Surrogate-model predictions

Q: What does surrogate r2SCAN+rVV10 give for Fd-3m Pd13Te3(100) on R32 Ni3Se2(10-11)?
A: The interfacial work of separation is 1.94 J m⁻².

Task: estimate the surrogate r2SCAN+rVV10 result for AgMg(110) bonded to rock salt-type LiCl(001) (remark: this method failed a lab check: a work of adhesion's change between two substrates).
Answer: interfacial work of separation 0.29 J m⁻²

Q: What does surrogate r2SCAN+rVV10 give for a CoB(210) [Pnma]/MoO3(100) [Pnma] junction (remark: this method failed a lab check: work of separation)?
A: The interfacial work of separation is 1.24 J m⁻².

Task: estimate the surrogate r2SCAN+rVV10 result for P-3m1 Ta2C(10-10) on Fm-3m PbSe(100) (remark: this method failed a lab check: work of separation).
Answer: interfacial work of separation 3.02 J m⁻²

Q: What does surrogate r2SCAN+rVV10 give for a SrZrN2(10-14) [R-3m]/BaS3(001) [P-421m] junction?
A: The interfacial work of separation is 0.87 J m⁻².

Task: estimate the surrogate r2SCAN+rVV10 result for Pnma Co2Si(001) on P-3m1 HfSe2(0001) (remark: this method failed a lab check: work of separation).
Answer: interfacial work of separation 0.81 J m⁻²

Task: estimate the surrogate r2SCAN+rVV10 result for a SrMg(110) [Pm-3m]/C(100) [Fd-3m] junction (remark: this method failed a lab check: work of separation).
Answer: interfacial work of separation 3.25 J m⁻²

Task: estimate the surrogate r2SCAN+rVV10 result for a Pb(100) [Fm-3m]/ScPdSb(110) [F-43m] junction (remark: this method failed a lab check: work of separation).
Answer: interfacial work of separation 1.28 J m⁻²

Q: What does surrogate r2SCAN+rVV10 give for a LiGa(111) [Fd-3m]/BeSe(100) [F-43m] junction (remark: this method failed a lab check: work of separation)?
A: The interfacial work of separation is 1.03 J m⁻².

Q: What does surrogate r2SCAN+rVV10 give for Pbcn Mo2C(101) on Pm-3m YAg(100)?
A: The interfacial work of separation is 3.97 J m⁻².

Q: What does surrogate r2SCAN+rVV10 give for a Nb3Ge(100) [Pm-3n]/TaC(100) [Fm-3m] junction?
A: The interfacial work of separation is 3 J m⁻².

Task: estimate the surrogate r2SCAN+rVV10 result for a KTaO3(100) [Pm-3m]/CsO(011) [Immm] junction.
Answer: interfacial work of separation 0.29 J m⁻²

Task: estimate the surrogate r2SCAN+rVV10 result for a V3B4(110) [Immm]/ScPd3(110) [Pm-3m] junction.
Answer: interfacial work of separation 3.62 J m⁻²

Task: estimate the surrogate r2SCAN+rVV10 result for Cmcm TiSi2(010) on Pnma Ca2Sn(100) (remark: this method failed a lab check: work of separation).
Answer: interfacial work of separation 1.43 J m⁻²

Task: estimate the surrogate r2SCAN+rVV10 result for an Ir(100) [Fm-3m]/InGaAs2(001) [P-4m2] [zincblende (100)] junction (remark: this method failed a lab check: work of separation).
Answer: interfacial work of separation 3.28 J m⁻²

Q: What does surrogate r2SCAN+rVV10 give for a Tl(10-10) [P63/mmc]/ZrTe3(001) [P21/m] junction?
A: The interfacial work of separation is 0.63 J m⁻².